Machine-learning estimates for real and hypothetical materials (not first-principles results).

Compound  Space group  Theory  Electron polaron mass [m₀]
NaCaAlF6  P-31c  ML-r²SCAN  1.76
Hf2Rh2GaSb  I-42d  ML-r²SCAN  0.82
zinc silicate  I-42m  ML-r2SCAN+rVV10 and r2SCAN  0.49
BaCa7Re2As4O25  R-3m  ML-r²SCAN  9.5
NiS5  C2  ML-r2SCAN+rVV10 and r2SCAN  0.81
SmOCl  P4/nmm  ML-r2SCAN+rVV10 and r2SCAN  1.01
Ti2O3(SO4)  Pmn21  ML-r2SCAN+rVV10 and r2SCAN  7.3
Sr3Bi2Se3S3  F-43m  ML-r²SCAN  0.44
Sr2Zn(InO3)2  R-3m  ML-r²SCAN  0.41
NaGa(TeO4)2  C2/m  ML-r²SCAN  0.65
SrSnS2  Cm  ML-r2SCAN+rVV10 and r2SCAN  0.254
ZnHoAlS4  Imma  ML-r²SCAN  0.367